# A fitted model's guesses for materials that may not exist (not calculations)

ML-r2SCAN run on GaSb2Zr6 in P3m1 finished: interband ε2 (0.5 eV) = 43.9
ML-r²SCAN+rVV10 run on Cd2Zn2TeSe3 in C2 finished: gap slope with pressure = 52 meV/GPa
ML-r²SCAN+rVV10 run on Zn6IrSb2 in P-62m finished: elastic constant (C11) = 120 GPa
ML-r²SCAN+U run on LiNiO4V in Cmcm finished: transverse sound speed = 3.88 km/s
ML-r2SCAN run on IrLaP2Pt in P4/nmm finished: reflectance (633 nm) = 40.2 %
ML-r2SCAN run on B2C3Cr2Sc4W6 in Fd-3m finished: zero point energy = 55.6 meV/atom
ML-r2SCAN run on Au9Pt6TaZn13 in P-42m finished: Debye temperature = 221 K
ML-HSE06 run on S4SiSr2 in P2_1/m, Va_Sr (remark: further charges may be stable) finished: transition level below conduction band (+1/0) = 3.71 eV